Rough figures, taken from calculations and perturbed at random.

For a system consisting of diffusion of the Nb_Hf-Va_Hf complex in hafnium oxide (P21/c, monoclinic, triply negative), the approximate r2SCAN upper-bound estimate of the three-dimensional migration energy barrier is about 4.29 eV.
Our approximate r2SCAN estimate of the solute–vacancy binding energy E_b (E_b > 0 for attraction) for Ge migration by the vacancy mechanism in Ti (P63/mmc, hcp, on Ti's site, paired with a vacancy of Ti) is 0.09 eV.
System: diffusion of the Ni_Cu-Va_Cu complex in copper (Fm-3m, fcc); functional: approximate r2SCAN; solute–vacancy binding energy E_b (E_b > 0 for attraction): about 0.0 eV.
We report the approximate r2SCAN migration energy along [0 1 0] for interstitial Pt diffusion in alumina (C2/m, θ-phase, doubly positive) as about 1.32 eV.
Property: energy barrier for three-dimensional migration; system: interstitial C diffusion in alumina (R-3c, corundum, net charge +4) (remark: r2SCAN's barrier changed by +0.65 eV from the smaller supercell to the larger, so it may not be converged in the cell's size); approximate r2SCAN value: about 4.66 eV.
Checked the approximate r2SCAN+rVV10 with HSE06 band edges electron barrier from HfS2 into PtSSe for a PtSSe/HfS2 van der Waals heterostructure and got about 1.17 eV.
